None of the values below was calculated or measured; each is a machine-learned estimate of what the named method would yield. Some random noise has been added.

Turning to the interface between TiN(001) and Ti-ended 312 MAX-type Ti3SiC2(0001) containing H at an areal density of 4.1 nm^-2 (remark: this method has passed no lab check, and failed one on pairs that react), the surrogate r2SCAN+rVV10 work of adhesion (energy per area to part the interface into relaxed surfaces, leaving the impurity where the energy is lower) amounts to 2.3 J/m2.
At the surrogate r2SCAN level, the separation energy per unit area (after relaxation, impurity kept on the side that minimizes the energy) for TiN(001) in contact with rhombohedral trifluoride-type AlF3(01-12) across an interface containing H at a dose of 1.0e15 cm^-2 (remark: not checked against measurements) is about 0.85 J/m2.
We report the surrogate r2SCAN+rVV10 relaxed film-substrate work of separation for zircon-type ZrSiO4(100) coated with Pt(001), with 8.2 atoms/nm² of C at the boundary (remark: this method failed a lab check: a work of adhesion's change between two substrates) as about 0.9 J/m2.
The table lists the surrogate r2SCAN work of separation (relaxed separated slabs minus the joined interface, per unit area, with the impurity on its preferred side) for the Cu(111)/zircon-type HfSiO4(101) boundary decorated with Mn at a dose of 6.9e14 cm^-2 (remark: not checked against measurements) as 1.7 J/m2.
We consider Sn(100)/Co2Si-type Ni2Si(210) with B impurities at 4.0e14 cm⁻² between film and substrate (remark: this method has passed no lab check, and failed one on pairs that react), for which the surrogate r2SCAN+rVV10 interfacial work of separation is about 1.7 J/m².
Within surrogate r2SCAN+rVV10, the separation energy per unit area (after relaxation, impurity kept on the side that minimizes the energy) for Ti(0001) bonded to Sr-ended SrHfO3(010) (orthorhombic perovskite structure) with 1.0e15 atoms/cm² of C in between (remark: this method failed a lab check: a work of adhesion's change between two substrates) comes to 0.8 J/m².
Entry for the Bi(0001)/W-ended WC(0001) (tungsten carbide structure) interface after the addition of Cl impurities at 6.8e14 cm⁻² (remark: not checked against measurements): surrogate r2SCAN relaxed separation work (lower of the values for leaving the impurity on the film or on the substrate) = 0.1 J/m².
Turning to the Cr(110)/TiN(110) (rock salt structure) stack with 7.9e14 atoms/cm² of Cl between the layers (remark: not checked against measurements), the surrogate r2SCAN relaxed separation work amounts to 0.55 J/m2.
System: TaC(001) (rock salt structure) covered first with 5.0 C atoms per square nanometre and then with CuAu(101) (remark: this method has passed no lab check, and failed one on pairs that react); functional: surrogate r2SCAN+rVV10; relaxed work of separation (impurity left on the energetically preferred surface): about 2.2 J/m².
Entry for W(110) deposited over Cl at a dose of 9.0e14 cm^-2 on ZrC(001) (rock salt structure) (remark: this method has passed no lab check, and failed one on pairs that react): surrogate r2SCAN+rVV10 relaxed adhesion energy (work per area to split the interface, minimized over which surface keeps the impurity) = 0.6 J/m2.
When the Ag(111)/Hf-ended HfB2(0001) (aluminium diboride structure) interface with a sheet density of 1.0e15 Cl atoms per cm² (remark: not checked against measurements) is treated with surrogate r2SCAN, the relaxed separation work (lower of the values for leaving the impurity on the film or on the substrate) is 0.10 J/m².
The short answer is that the surrogate r2SCAN+rVV10 impurity-modified work of separation for HfO2(210) (polar orthorhombic hafnia structure) covered first with 1.2e15 atoms/cm² of O and then with Nb(110) (remark: this method failed a lab check: a work of adhesion's change between two substrates) is 1.4 J/m².
For a system consisting of the Mg(0001)-on-YOF(0001) (rhombohedral oxyfluoride structure) interface carrying an amount of Mg equivalent to 0.56 ML (remark: this method failed a lab check: a work of adhesion's change between two substrates), the surrogate r2SCAN+rVV10 relaxed separation work is 0.6 J/m2.
Note on the Cu(001)/SiO2(101) (α-cristobalite structure) stack with 1.3e15 B atoms per square centimetre between the layers (remark: not checked against measurements): relaxed work of adhesion with surrogate r2SCAN is about 0.25 J/m².
